compound & symmetry & functional & energy of formation [eV per atom] \\
\hline
potassium magnesium telluride (K₂Mg₃Te₄) & Cm, #8 & ML-r2SCAN+rVV10 & -1.1 \\
Rb2Hg(SeO3)2 & R-3m & ML-DFT (r2SCAN) & -1.2 \\
La2Co3B2Pd9 & R-3m & ML-DFT (r2SCAN) & -0.4 \\
rubidium yttrium tungsten oxide (Rb₃YW₂O₉) & Pmmm, #47 & ML-DFT (r2SCAN) & -2.6 \\